Q: What does ML-r2SCAN with hybrid band edges give for the a-Mg0.7N0.3O1.15/GaSb interface (remark: a learned potential made the glass; this method failed a lab check)?
A: The electron barrier is 2.0 eV.

Q: What does ML-r2SCAN with hybrid band edges give for amorphous Zr0.9Er0.1O1.19N0.51 on GaN (remark: a learned potential made the glass; this method failed a lab check; 4f levels left out)?
A: The electron barrier is 0.7 eV.

Task: estimate the ML-r2SCAN with hybrid band edges result for the a-Ba0.6Ta0.4O1.6/GaN interface (remark: a learned potential made the glass; this method failed a lab check).
Answer: electron barrier 1.8 eV

Q: What does ML-r2SCAN with hybrid band edges give for the a-Ta0.7Hf0.3O2.35/1L-WSe2 interface (remark: a learned potential made the glass; this method failed a lab check)?
A: The electron barrier is 0.5 eV.